Approximate values from a learned model for possibly hypothetical materials (not simulated directly).

[ML-r2SCAN+rVV10 with HSE06 band edges] cubic YH₂(110) on a tetragonal BaTiO₃(100) substrate (remark: this method failed a lab check): Schottky barrier Φn = 0.04 eV
[ML-r2SCAN+rVV10 with HSE06 band edges] body-centered tetragonal In(101) on a tetragonal BiOI(001) substrate (remark: this method failed a lab check): Schottky barrier Φn = -0.50 eV
[ML-r2SCAN+rVV10 with HSE06 band edges] bcc Mo(110) on a 4H SiC(0001)A substrate (remark: this method failed a lab check): Schottky barrier Φn = 1.64 eV
[ML-r2SCAN+rVV10 with HSE06 band edges] orthorhombic Zr₂Se(010) on a rhombohedral InGaZnO₄(112̄0) substrate (remark: this method failed a lab check): Schottky barrier Φn = -0.16 eV
[ML-r2SCAN+rVV10 with HSE06 band edges] tetragonal TiAl₃(001) on a TiO₂(101) [I4₁/amd] substrate (remark: this method failed a lab check): Schottky barrier Φn = 0.14 eV
[ML-r2SCAN+rVV10 with HSE06 band edges] orthorhombic Ti₃B₄(001) on a perovskite PrScO₃(100) substrate (remark: this method failed a lab check; 4f levels left out): Schottky barrier Φn = 1.59 eV
[ML-r2SCAN+rVV10 with HSE06 band edges] I4/mmm In(101) on I-42d CuInS2(101) (remark: this method failed a lab check): Schottky barrier Φn = 0.25 eV
[ML-r2SCAN+rVV10 with HSE06 band edges] cubic NiAl(110) on a tetragonal AlInAs₂(001) [zincblende (100)] substrate (remark: this method failed a lab check): Schottky barrier Φn = 0.71 eV
[ML-r2SCAN+rVV10 with HSE06 band edges] α-Al(111) on a cubic GaAs(111)B substrate (remark: this method failed a lab check): Schottky barrier Φn = 0.92 eV
[ML-r2SCAN+rVV10 with HSE06 band edges] tetragonal NbTe₄(100) on a rhombohedral B₆As(101̄1) substrate (remark: this method failed a lab check): Schottky barrier Φn = 1.47 eV
[ML-r2SCAN+rVV10 with HSE06 band edges] A15 Nb₃Au(110) on a SnSe(100) [Pnma] substrate (remark: this method failed a lab check): Schottky barrier Φn = 0.16 eV
[ML-r2SCAN+rVV10 with HSE06 band edges] Pm-3m FeCo(110) on P63/mmc LiO(11-20) (remark: this method failed a lab check): Schottky barrier Φn = 1.95 eV
[ML-r2SCAN+rVV10 with HSE06 band edges] cubic LaZn(110) on a hexagonal BeO(101̄0) substrate (remark: this method failed a lab check): Schottky barrier Φn = 4.33 eV
[ML-r2SCAN+rVV10 with HSE06 band edges] orthorhombic TiSi(210) on a cubic NaBr(100) substrate (remark: this method failed a lab check): Schottky barrier Φn = 1.85 eV
[ML-r2SCAN+rVV10 with HSE06 band edges] α-Th(100) on a cubic CdSe(100) substrate (remark: this method failed a lab check): Schottky barrier Φn = -0.04 eV
[ML-r2SCAN+rVV10 with HSE06 band edges] cubic LaMg(100) on a tetragonal Cu₂ZnSiTe₄(001) substrate, coincidence cell 2 (remark: this method failed a lab check): Schottky barrier Φn = 0.57 eV
[ML-r2SCAN+rVV10 with HSE06 band edges] Pbcn Mo2C(010) on Cmc21 Bi2GeO5(100) (remark: this method failed a lab check): Schottky barrier Φn = 0.96 eV
[ML-r2SCAN+rVV10 with HSE06 band edges] orthorhombic Pd₃B(010) on a hexagonal BN(0001) substrate (remark: this method failed a lab check): Schottky barrier Φn = 2.35 eV
[ML-r2SCAN+rVV10 with HSE06 band edges] Pm-3m SrHg(100) on Pnma SrIn2O4(001) (remark: this method failed a lab check): Schottky barrier Φn = -0.07 eV
[ML-r2SCAN+rVV10 with HSE06 band edges] hexagonal SrPd₅(101̄0) on a tetragonal Bi₂OS₂(001) substrate (remark: this method failed a lab check): Schottky barrier Φn = -0.18 eV
[ML-r2SCAN+rVV10 with HSE06 band edges] hexagonal Ru(101̄1) on a PtTa₂O₆(100) [P4₂/mnm] substrate (remark: this method failed a lab check): Schottky barrier Φn = 1.22 eV
[ML-r2SCAN+rVV10 with HSE06 band edges] Fd-3m PrPt2(110) on I4/mmm RbAgO(110) (remark: this method failed a lab check; 4f levels left out): Schottky barrier Φn = 0.31 eV
[ML-r2SCAN+rVV10 with HSE06 band edges] body-centered tetragonal In(101) on an orthorhombic Si₂N₂O(100) substrate (remark: this method failed a lab check): Schottky barrier Φn = 3.76 eV
[ML-r2SCAN+rVV10 with HSE06 band edges] Pm-3m NbRh3(100) on Cmcm InVO4(001) (remark: this method failed a lab check): Schottky barrier Φn = 0.85 eV
[ML-r2SCAN+rVV10 with HSE06 band edges] I4/mmm Mn2Au(001) on I-4 Cu2ZnGeTe4(001) (remark: this method failed a lab check): Schottky barrier Φn = 0.10 eV
[ML-r2SCAN+rVV10 with HSE06 band edges] fcc Au(100) on a monoclinic Y₂SiO₅(111̄) substrate (remark: this method failed a lab check): Schottky barrier Φn = 3.51 eV
[ML-r2SCAN+rVV10 with HSE06 band edges] Pnnm NiSb2(010) on Pnma BaCO3(100) (remark: this method failed a lab check): Schottky barrier Φn = 3.40 eV
[ML-r2SCAN+rVV10 with HSE06 band edges] cubic TiIr₃(110) on a rock-salt KH(100) substrate (remark: this method failed a lab check): Schottky barrier Φn = 0.72 eV
[ML-r2SCAN+rVV10 with HSE06 band edges] R-3m Ti8C5(0001) on P-6c2 BaTiSi3O9(0001) (remark: this method failed a lab check): Schottky barrier Φn = 1.09 eV
[ML-r2SCAN+rVV10 with HSE06 band edges] Pnma PtGe(011) on I41/a BaMoO4(001), fit 2 (remark: this method failed a lab check): Schottky barrier Φn = 1.10 eV
[ML-r2SCAN+rVV10 with HSE06 band edges] Pbcn W2C(101) on R-3m SrNiF6(11-20) (remark: this method failed a lab check): Schottky barrier Φn = 0.50 eV
[ML-r2SCAN+rVV10 with HSE06 band edges] hexagonal Ti(0001) on a monoclinic Ag₂SiS₃(001) substrate (remark: this method failed a lab check): Schottky barrier Φn = 0.80 eV